Formula & Symmetry & Functional & Real part of the dielectric function at 633 nm \\
\hline
Pd2AuSn4 & C2/m & ML-DFT-r2SCAN & -13 \\
Zr3Ti4Fe12Si8 & Pm & ML-DFT-r2SCAN & 9 \\